According to ML-r²SCAN, tetragonal YAgSnSb [No. 129] has an estimated band gap of 0.00 eV.